Machine-learning estimates, not calculations

crystal & functional & remark & interface separation energy [J m⁻²] \\
\hline
I4$_1$/amd Sn(110)/P6/mmm NdGa$_2$(0001) interface & ML-predicted r2SCAN+rVV10 & - & 2.13 \\
Pm-3m YMg(100) on Pm-3m LaPd3(110) & ML-predicted r2SCAN+rVV10 & - & 3.54 \\
Pm$\bar{3}$m YB$_6$(110)/P4/mcc NbTe$_4$(100) interface & ML-predicted r2SCAN+rVV10 & - & 1.01 \\
Fm-3m ScS(100) on Fd-3m YIr2(100) & ML-predicted r2SCAN+rVV10 & - & 2.36 \\
R$\bar{3}$m NaScO$_2$(0001)/P$\bar{1}$ CaGe$_2$O$_5$(10$\bar{1}$) interface & ML-predicted r2SCAN+rVV10 & - & 0.71 \\
P6$_3$/mmc Nd(0001)/R$\bar{3}$m KLaTe$_2$(0001) interface & ML-predicted r2SCAN+rVV10 & this method failed a lab check: work of separation & 0.19 \\
I4/mmm WSi2(110) on Fm-3m Ca(111) & ML-predicted r2SCAN+rVV10 & - & 2.3 \\
I4/mcm Ni$_2$B(110)/Pca2$_1$ ZrO$_2$(100) interface & ML-predicted r2SCAN+rVV10 & this method failed a lab check: work of separation & 1.78 \\
I4/mcm V$_5$Si$_3$(101)/Pm$\bar{3}$m MgPd(111) interface & ML-predicted r2SCAN+rVV10 & - & 3.08 \\
Fm$\bar{3}$m Ir(111)/Pnma SrV$_2$O$_6$(100) interface & ML-predicted r2SCAN+rVV10 & this method failed a lab check: work of separation & 0.74 \\
Pm$\bar{3}$m ScAl$_3$(100)/Fm$\bar{3}$m BaTe(100) interface & ML-predicted r2SCAN+rVV10 & this method failed a lab check: work of separation & 0.53 \\
Pm$\bar{3}$m K$_3$AuO(110)/Pm$\bar{3}$m BaZrO$_3$(110) interface & ML-predicted r2SCAN+rVV10 & - & 0.62 \\
C2/m Ga$_2$O$_3$(100)/P6$_3$/mmc YCuO$_2$(11$\bar{2}$0) interface & ML-predicted r2SCAN+rVV10 & - & 1.04 \\
Pm$\bar{3}$m PrCd(110)/Fd$\bar{3}$m PrPt$_2$(110) interface & ML-predicted r2SCAN+rVV10 & - & 2.84 \\
P$\bar{3}$m1 Ni$_2$In$_3$(0001)/Fm$\bar{3}$m Al(111) interface & ML-predicted r2SCAN+rVV10 & - & 1.67 \\
Pa$\bar{3}$ PdAs$_2$(110)/Pm$\bar{3}$m Na$_3$OCl(110) interface & ML-predicted r2SCAN+rVV10 & this method failed a lab check: work of separation & 0.96 \\
P63/mmc Ru(10-10) on P42/mnm TaO2(110) & ML-predicted r2SCAN+rVV10 & - & 2.44 \\
Pm-3n Nb3Pt(110) on Pm-3m YPt3(110) & ML-predicted r2SCAN+rVV10 & - & 5.36 \\
I4/m Nb4N5(001) on Fm-3m Co(100) & ML-predicted r2SCAN+rVV10 & - & 2.69 \\
Pm$\bar{3}$m CuAu$_3$(111)/Pm$\bar{3}$m LaSn$_3$(111) interface & ML-predicted r2SCAN+rVV10 & - & 1.97 \\
Pnma Ca$_2$Sn(001)/Imm2 SrSi$_6$N$_8$(010) interface & ML-predicted r2SCAN+rVV10 & - & 1.7 \\
R3m NiS(02$\bar{2}$1)/I4/m CsAgO(110) interface & ML-predicted r2SCAN+rVV10 & this method failed a lab check: work of separation & 0.64 \\
Pm$\bar{3}$m ScAl$_3$(111)/P$\bar{3}$1c Ti$_3$O(0001) interface & ML-predicted r2SCAN+rVV10 & - & 3.83 \\
I4/mmm TiAl$_3$(101)/Pnma GeSe(100) interface & ML-predicted r2SCAN+rVV10 & this method failed a lab check: work of separation & 1.94 \\